Estimated by a model fitted to DFT

- ScNiSb(110)/SrBiO₃(010) interface: ML-r2SCAN+rVV10 interfacial work of separation 2.96 J/m²